BaNb2O6 (space group Pbam), Fe in an interstitial position (Fe_{i}), growth conditions most conducive to defect formation
functional: ML-r²SCAN with HSE06 band edges
remark: further charges may be stable
defect formation energy E^f for a mid-gap Fermi level: -1.19 eV

Bi2O3 (0001) (space group R-3), from the bulk band edges
functional: ML-HSE06
ionization energy: 5.34 eV

ZrSn2O6 (space group Pmn21)
functional: ML-r²SCAN
compression modulus: 205 GPa

tetragonal PbTiO3(100) on a hexagonal GaN(10-10) substrate
functional: ML-r²SCAN+rVV10 with HSE06 band edges
hole barrier from PbTiO3 into GaN: -0.31 eV

ErRbS2 (space group R-3m), T/K = 300
functional: ML-r²SCAN+rVV10
isotopically pure lattice thermal conductivity: 4.8 W/mK

glassy S44Se26Ga12Te11As7
functional: ML-r²SCAN+D3
remark: a learned potential made the glass
energy of formation (E_form): -0.16 eV/atom

amorphous Hf57Al43 oxynitride with 35% N
functional: ML-r²SCAN
remark: a learned potential made the glass
static dielectric constant: 17.3

glassy Se64Sb27Ge9
functional: ML-r²SCAN+rVV10
remark: a learned potential made the glass
ρ: 4.88 g/cm3

P63mc CdSe(10-10) on Fm-3m CaS(100)
functional: ML-r²SCAN+rVV10 with HSE06 band edges
hole barrier from CdSe into CaS: 0.56 eV

LaS2 (space group C2/c)
functional: ML-r²SCAN and r²SCAN+rVV10
ε(0): 14.3

Ba3Li2O17S4 (space group P1)
functional: ML-r²SCAN+U
modulus of rigidity (G): 20.0 GPa

AuSn4(010)/La2O2S(01-11)
functional: ML-r²SCAN+rVV10 with HSE06 band edges
remark: this method failed a lab check
n-type barrier height: 1.58 eV